# Learned estimates of DFT results for materials that may not exist (not first-principles results)

[ML-r2SCAN+rVV10] Fm-3m CsF(100) on P42/mnm MgF2(101) (remark: this method failed a lab check): interfacial work of separation = 0.49 J m-2
[ML-r2SCAN meta-GGA] SnPO₄ (space group C2): estimated Eg = 4.03 eV
[ML-r2SCAN with HSE06 band edges] MgIr₂/Ge(110) metal-semiconductor junction (remark: this method failed a lab check): ΦBn = 0.56 eV
[ML-r2SCAN+rVV10] Hg₂SnGeP₄ (space group I4̄): modulus of rigidity = 34.5 GPa
[ML-r2SCAN meta-GGA] Sr₇Sc₄Ge₁₄B₇Ru₁₇Rh (space group P3̄m1): modulus of rigidity = 66 GPa
[ML-r2SCAN+rVV10] orthorhombic Na₃AgO₂(110) with a monoclinic TaSb₂(001) overlayer (remark: this method failed a lab check): interfacial work of separation = 1.93 J m-2
[ML-r2SCAN meta-GGA] La2CoW3As4 (space group Pmm2): enthalpy of formation = -0.60 eV atom⁻¹
[ML-r2SCAN+rVV10 with HSE06 band edges] Cu(100)/1L SnSe₂ contact (remark: this method failed a lab check): ΦBn = 0.14 eV